Rough figures, taken from calculations and perturbed at random

| crystal | system | theory | remark | result |
|---|---|---|---|---|
| monoclinic Ga2O3 | F_O-Zr_Ga pair | approximate HSE06 | - | binding energy for all-neutral constituents -0.8 eV |
| cubic CaF2 | missing Ca atom beside substitutional Y on the Ca sublattice | approximate HSE06 | the host may rearrange around Y_Ca–v_Ca(+1); the host may rearrange around v_Ca(0) | binding energy (attraction positive) for Y_Ca(+1) + v_Ca(0) → Y_Ca–v_Ca(+1) 0.37 eV |
| m-ZrO2 | F at a site normally held by O and the O vacancy side by side | approximate HSE06 | - | binding energy of the neutral pair 0.57 eV |
| alpha-quartz SiO2 | Al on Si's site next to F on O's site | approximate HSE06 | - | binding energy (positive if they attract) (Al_Si(0) + F_O(+1) → Al_Si–F_O(+1)) 1.03 eV |